Calculated results with some random noise added

compound, symmetry, system, method, remark, result
HfZrO4, Pc, "Mg substituting for Hf beside La replacing a Zr atom, an ordered alloy", approximate HSE06, -, binding energy (positive if they attract) (La_Zr(-1) + Mg_Hf(-2) → La_Zr–Mg_Hf(-3)) 0.43 eV
alpha-quartz SiO2, P3221, Mg_Si-Zr_Si complex, approximate HSE06, Mg_Si–Zr_Si(0) has rearranged away from the named sites; the host may rearrange around Mg_Si–Zr_Si(0); the host may rearrange around Mg_Si(0), neutral-state association energy 1.91 eV
zinc-blende GaAs, F-43m, one Te atom in place of a host As atom adjacent to Se substituting for As, approximate HSE06, -, fixed-charge binding energy for Se_As(+1) + Te_As(+1) → Se_As–Te_As(+2) -0.21 eV